- Tl4SiS4 (space group Cc), migration of the thallium vacancy, ion charge: 3, path: the easiest: ML-r²SCAN+rVV10 on a learned potential's paths migration barrier 0.31 eV
- MgHgLuO4 (space group P4122): ML-r²SCAN+U (remark: without LO-TO splitting) highest optical phonon frequency at Γ 624 1/cm
- CrTaO4H3 (space group C2/m): ML-HSE06 estimated energy gap 2.82 eV
- Se-Sb-As-Ge glass (18 at.% Sb, 11 at.% As and 6 at.% Ge, balance Se): ML-HSE06 (remark: a learned potential made the glass) estimated electronic gap not counting tail states 1.99 eV
- largely disordered Tc3Pb/amorphous HfO2, with 4.5 interfacial O atoms per nm²: ML-r2SCAN (remark: a learned potential made the glass) unrelaxed interfacial separation energy per unit area 2.26 J/m²
- largely disordered TiNb/amorphous HfO2, with 4.5 interfacial O atoms per nm²: ML-r2SCAN (remark: a learned potential made the glass; this method failed a lab check) effective metal work function 3.72 eV
- SrCaF4 (space group Cmc21), (110)-oriented surface, from the bulk band edges: ML-r2SCAN E_vac − E_VBM 7.67 eV
- Al(001) on Ta-ended Ta2AlC(0001) (211 MAX structure): ML-r²SCAN+rVV10 (remark: this method failed a lab check) interface separation energy 4.26 J/m²
- Cu(001) on β-NaFeO2-structured MgSiN2(100): ML-r²SCAN+rVV10 with HSE06 band edges Ec − EF at the interface 3.26 eV
- TiSiNiO6 (space group P-1): ML-r²SCAN+U estimated energy gap 0.64 eV
- Y3Au2/GaN(000-1) interface: ML-r2SCAN interfacial energy 0.14 J/m²
- Au(111)/1L-PtTe2 contact: ML-r²SCAN+rVV10 with HSE06 band edges (remark: this method failed a lab check) Ec − EF at the interface 0.74 eV